Machine-learning estimates, not calculations

Within ML-predicted r2SCAN+rVV10, Fm-3m Pt(111) deposited on P6222 NbGe2(0001) is found to have a work of separation of 4.7 J/m². Im-3m Na(110) on Pm-3m SrMg(110) was studied in ML-predicted r2SCAN+rVV10, where its work of separation equals 0.69 J/m². P21/m ZrTe3(001) deposited on Pnma GdScO3(001) was studied in ML-predicted r2SCAN+rVV10 (remark: this method failed a lab check: work of separation), where its work of separation equals 0.6 J/m². Within ML-predicted r2SCAN+rVV10, P6/mmm YGa2(11-20) deposited on F-43m InAs(111)A (remark: this method failed a lab check: work of separation) is found to have a work of separation of 1.93 J/m². I4/mcm Hf2Si(001) deposited on P63/mmc Nb4AlC3(0001) was studied in ML-predicted r2SCAN+rVV10, where its work of separation equals 4.08 J/m². P6/mmm YCo5(10-10) on P-3m1 BaMg2Bi2(10-11) was studied in ML-predicted r2SCAN+rVV10 (remark: this method failed a lab check: work of separation), where its work of separation equals 1.67 J/m². Fd-3m ZnRh2O4(100) deposited on Pbca PdSe2(001) was studied in ML-predicted r2SCAN+rVV10, where its work of separation equals 1.06 J/m². P63mc CuI(10-10) deposited on Fd-3m Y2Ti2O7(100) was studied in ML-predicted r2SCAN+rVV10, where its work of separation equals 0.56 J/m². Within ML-predicted r2SCAN+rVV10, R-3m RbDyO2(10-11) deposited on P21/c LaVO4(010) is found to have a work of separation of 1.14 J/m². Within ML-predicted r2SCAN+rVV10, Pnma Ca3SiO(001) deposited on I41/amd ScVO4(101) is found to have a work of separation of 1.79 J/m². P-4m2 Ga2AsP(100) [zincblende (110)] deposited on Ia-3 Y2O3(110) was studied in ML-predicted r2SCAN+rVV10, where its work of separation equals 1.64 J/m². Within ML-predicted r2SCAN+rVV10, I4/mcm CoSn2(110) deposited on Fm-3m KCl(100) (remark: this method failed a lab check: work of separation) is found to have a work of separation of 0.35 J/m². I4/mcm TlInSe2(110) deposited on Fm-3m CeO2(111) was studied in ML-predicted r2SCAN+rVV10, where its work of separation equals 0.62 J/m². Within ML-predicted r2SCAN+rVV10, R32 Ni3S2(01-12) on Fm-3m RbCl(110) (remark: this method failed a lab check: work of separation) is found to have a work of separation of 0.69 J/m². Within ML-predicted r2SCAN+rVV10, P4/nmm SrHBr(001) on P2/c ZnWO4(010) is found to have a work of separation of 0.31 J/m². Within ML-predicted r2SCAN+rVV10, Pnma Pd3B(001) on Pm-3m SrTiO3(110) (remark: this method failed a lab check: work of separation) is found to have a work of separation of 1.53 J/m². R-3m RbTmO2(0001) deposited on R-3m Th3N4(0001) was studied in ML-predicted r2SCAN+rVV10, where its work of separation equals 0.32 J/m². P63/mmc MnAs(10-10) deposited on I4/mcm Cr5B3(101) was studied in ML-predicted r2SCAN+rVV10, where its work of separation equals 3.36 J/m². Within ML-predicted r2SCAN+rVV10, Pm-3m RuAl(111) deposited on P21 HfZrO4(001) [ferroelectric hafnia (100)] (remark: this method failed a lab check: work of separation) is found to have a work of separation of 2.11 J/m². Within ML-predicted r2SCAN+rVV10, P63/mcm Ti5Si3(0001) deposited on P-3m1 TiS2(0001) (remark: this method failed a lab check: work of separation) is found to have a work of separation of 2.48 J/m². Within ML-predicted r2SCAN+rVV10, P63/mmc Ru(0001) deposited on Cmc21 BaZnF4(110) (remark: this method failed a lab check: work of separation) is found to have a work of separation of 0.71 J/m². Within ML-predicted r2SCAN+rVV10, P-3m1 Mg3Sb2(0001) deposited on P63mc BeO(10-10) is found to have a work of separation of 1.01 J/m². Within ML-predicted r2SCAN+rVV10, Pm-3m TmAu(111) deposited on Im-3m W(110) is found to have a work of separation of 3.19 J/m². Within ML-predicted r2SCAN+rVV10, F-43m AlSb(110) deposited on Pnma ScAlO3(001) is found to have a work of separation of 0.86 J/m².